Formula, Space group, System, Functional, Surface energy [J/m2]
Sn4Ga6Mn4Ca21O40, "P-1, no. 2", (-321) slab, ML-r2SCAN+U, 0.95
Mg2Y, "P6_3/mmc, no. 194", (21-30) slab, ML-DFT-r2SCAN, 1.01
Mo6ZnTe6, "C2, no. 5", (110) slab, ML-r2SCAN+rVV10, 0.28
Ga4Sc3La2, "P2_1/c, no. 14", (100) slab, ML-DFT-r2SCAN, 1.12
SnCoAc2O6, "C2/m, no. 12", (132) slab, ML-r2SCAN+U, 1.18
PbY2Si2S8, Cc, (201) surface, ML-DFT-r2SCAN, 0.37
YCaSi2Te6, R3, (10-10) surface, ML-r2SCAN+rVV10, 0.38
Al2Ga2SiSb2Te, "C2, no. 5", (30-1) slab, ML-r2SCAN+rVV10, 0.78